Approximate values from a learned model for real and hypothetical materials (not simulated directly):

amorphous Ga34In30Al26Sn10 oxide
functional: ML-r2SCAN+rVV10
remark: a learned potential made the glass
formation energy: -2.2 eV/atom

amorphous Hf53La41Ta6 oxide
functional: ML-r2SCAN+rVV10
remark: a learned potential made the glass
formation energy: -3.7 eV/atom

amorphous Ge19In37S44
functional: ML-r2SCAN+rVV10
remark: a learned potential made the glass
formation energy: -0.4 eV/atom

amorphous Sb14Si86
functional: ML-r2SCAN+rVV10
remark: a learned potential made the glass
formation energy: 0.2 eV/atom

amorphous Al₀.₇₈Ba₀.₂₂O₀.₉₄₃N₀.₂₉₈
functional: ML-r2SCAN+rVV10
remark: a learned potential made the glass
formation energy: -2.7 eV/atom

amorphous Fe73P11Pd16
functional: ML-DFT-r2SCAN
remark: a learned potential made the glass
formation energy: 0.0 eV/atom

amorphous Co₈₁Ni₇B₁₂
functional: ML-DFT-r2SCAN
remark: a learned potential made the glass
formation energy: 0.1 eV/atom

amorphous Al₀.₇₇Zr₀.₂₃O₁.₁₉₅N₀.₂₈
functional: ML-r2SCAN+rVV10
remark: a learned potential made the glass
formation energy: -2.9 eV/atom

amorphous (HfO₂)₀.₄(SiO₂)₀.₃₆(ZrO₂)₀.₂₄
functional: ML-r2SCAN+rVV10
remark: a learned potential made the glass
formation energy: -3.4 eV/atom

amorphous Ta70Ti19Zn11 oxide
functional: ML-r2SCAN+rVV10
remark: a learned potential made the glass
formation energy: -3.0 eV/atom

amorphous Co₆₇Fe₁₉B₁₄
functional: ML-DFT-r2SCAN
remark: a learned potential made the glass
formation energy: 0.0 eV/atom

amorphous (TeO₂)₀.₇₁₇(La₂O₃)₀.₀₈₇(Al₂O₃)₀.₀₆₉(PbO)₀.₁₂₇
functional: ML-r2SCAN+rVV10
remark: a learned potential made the glass
formation energy: -1.7 eV/atom

amorphous Mn₆₈Hf₁₇Al₁₅
functional: ML-DFT-r2SCAN
remark: a learned potential made the glass
formation energy: 0.0 eV/atom

amorphous (Y₂O₃)₀.₃₉₇(B₂O₃)₀.₁₉(ZrO₂)₀.₂₇(SiO₂)₀.₁₄₃
functional: ML-r2SCAN+rVV10
remark: a learned potential made the glass
formation energy: -3.5 eV/atom

amorphous (SiO₂)₀.₇(GeO₂)₀.₂₂(TeO₂)₀.₀₈
functional: ML-r2SCAN+rVV10
remark: a learned potential made the glass
formation energy: -2.6 eV/atom

amorphous (ZnO)₀.₅₇(Ga₂O₃)₀.₁₆₃(ZrO₂)₀.₂₆₇
functional: ML-r2SCAN+rVV10
remark: a learned potential made the glass
formation energy: -2.3 eV/atom

amorphous In51Sn23Al22Zn4 oxide
functional: ML-r2SCAN+rVV10
remark: a learned potential made the glass
formation energy: -2.1 eV/atom

amorphous Zr96Ti4 oxide
functional: ML-r2SCAN+rVV10
remark: a learned potential made the glass
formation energy: -3.7 eV/atom

amorphous Ba₀.₄₂Si₀.₃₆B₀.₂₂O₀.₇₆₆N₀.₄₆₉
functional: ML-r2SCAN+rVV10
remark: a learned potential made the glass
formation energy: -2.3 eV/atom

amorphous (TeO₂)₀.₈₁(La₂O₃)₀.₁₅₅(Al₂O₃)₀.₀₃₆
functional: ML-r2SCAN+rVV10
remark: a learned potential made the glass
formation energy: -1.9 eV/atom

amorphous Sb23Ge15Te62
functional: ML-r2SCAN+rVV10
remark: a learned potential made the glass
formation energy: 0.0 eV/atom

amorphous Sb32Se49S19
functional: ML-r2SCAN+rVV10
remark: a learned potential made the glass
formation energy: -0.1 eV/atom

amorphous Ag₃Te₅Se₉₂
functional: ML-r2SCAN+rVV10
remark: a learned potential made the glass
formation energy: 0.1 eV/atom

amorphous Y₆₂W₁₉Zr₁₉
functional: ML-DFT-r2SCAN
remark: a learned potential made the glass
formation energy: 0.3 eV/atom

amorphous Hf61La28Y11 oxide
functional: ML-r2SCAN+rVV10
remark: a learned potential made the glass
formation energy: -3.8 eV/atom

amorphous (In₂O₃)₀.₃₉₄(HfO₂)₀.₂₉₂(ZnO)₀.₂₄₈(Ga₂O₃)₀.₀₆₆
functional: ML-r2SCAN+rVV10
remark: a learned potential made the glass
formation energy: -2.2 eV/atom

amorphous (Al₂O₃)₀.₈₆₅(Nb₂O₅)₀.₀₅₈(WO₃)₀.₀₇₇
functional: ML-r2SCAN+rVV10
remark: a learned potential made the glass
formation energy: -3.1 eV/atom

amorphous Al₃₄As₃₆Se₃₀
functional: ML-r2SCAN+rVV10
remark: a learned potential made the glass
formation energy: -0.5 eV/atom

amorphous Co₈₀Fe₁₄Ta₆
functional: ML-DFT-r2SCAN
remark: a learned potential made the glass
formation energy: 0.1 eV/atom

amorphous Ti₅₈Hf₄₂
functional: ML-DFT-r2SCAN
remark: a learned potential made the glass
formation energy: 0.1 eV/atom

amorphous Zn0.4Ga0.26In0.18Sn0.16O1.38
functional: ML-r2SCAN+rVV10
remark: a learned potential made the glass
formation energy: -1.8 eV/atom

amorphous (Ta₂O₅)₀.₆₉(SrO)₀.₂₇₆(Al₂O₃)₀.₀₃₄
functional: ML-r2SCAN+rVV10
remark: a learned potential made the glass
formation energy: -3.1 eV/atom